Estimated by a model fitted to DFT

We ran ML-estimated r²SCAN+rVV10 on a film of B(10-11) on AlTaO4(010) and found that its work of separation W_sep is 2.25 J m-2.
We ran ML-estimated r²SCAN+rVV10 on a film of CoSi(100) on TiSi(210) and found that its work of separation W_sep is 3.08 J m-2.
When P-62m NaO(0001) on Pbcm TlF(001) is calculated with ML-estimated r²SCAN+rVV10, the work of separation W_sep is 0.59 J m-2.
We ran ML-estimated r²SCAN+rVV10 on Pm-3m ZrRu(111) on Pnma BaCu2S2(001) (remark: this method failed a lab check: work of separation) and found that its work of separation W_sep is 3.46 J m-2.
We ran ML-estimated r²SCAN+rVV10 on a film of HfB2(0001) on Mo2GaC(0001) and found that its work of separation W_sep is 6.87 J m-2.
We ran ML-estimated r²SCAN+rVV10 on a film of W2B(001) on TiO2(100) (P42/mnm) (remark: this method failed a lab check: work of separation) and found that its work of separation W_sep is 2.35 J m-2.
When a film of Pt(100) on Bi(0001) is calculated with ML-estimated r²SCAN+rVV10, the work of separation W_sep is 2.5 J m-2.
When a film of Gd3GaO6(110) on Zn2PN3(100) is calculated with ML-estimated r²SCAN+rVV10, the work of separation W_sep is 1.41 J m-2.
When Pnma PtSi(011) on R-3m Y2C(10-14) is calculated with ML-estimated r²SCAN+rVV10, the work of separation W_sep is 2.69 J m-2.
When the LaAlO3(11−20)/Pd(001) interface is calculated with ML-estimated r²SCAN+rVV10 (remark: this method failed a lab check: a work of adhesion's change between two substrates), the work of separation W_sep is 1.42 J m-2.
When I4/m Hf5Te4(110) on P63/mmc Pm(0001) is calculated with ML-estimated r²SCAN+rVV10, the work of separation W_sep is 1.76 J m-2.
We ran ML-estimated r²SCAN+rVV10 on a film of Pd3Sn(100) on BP(100) (remark: this method failed a lab check: work of separation) and found that its work of separation W_sep is 3.73 J m-2.